{"formula": "Ga2MgO", "sg": "R-3m", "case": "(0001) surface", "xc": "ML-r²SCAN", "surface energy [J/m2]": 0.6}
{"formula": "Ga2Ge2O7", "sg": "I4/m", "case": "(130) surface", "xc": "ML-r²SCAN", "surface energy [J/m2]": 1.1}